Estimates, from a fitted model

For each compound: ML-estimated heat of formation [eV/atom]; ML-estimated volume per atom [Å³ per atom]; ML-estimated Debye temperature [K]
Cs3Ca2Cl7 (space group I4/mmm), -2.6 33.3 200
Cr4Sb3, -0.06 18.43 300
Sn0.6Ge0.4H1.5, 0.14 16.88 230
Cs4CoO2F2, -2.0 25.9 150
Y3IO4, -3.6 17.61 340
GeTeO4, -1.5 14.07 300
NaSc5O8, -3.7 11.76 630
MnH14SeO11, -1.1 9.22 340
Ru0.77Mn0.23O2, -1.3 10.37 540
Mn2Ni, -0.13 12.71 410
Mg(GaH4)2, 0.00 13.66 270
Co3Au, 0.07 12.66 320
KAuBr3.96Cl0.04, -0.8 32.3 110
CaKPO4, -3.0 13.62 480
Cu8GeTe6, -0.14 21.8 210
EuGd4Ge2Br6, -1.8 30.4 190
ErTc2, -0.22 18.01 250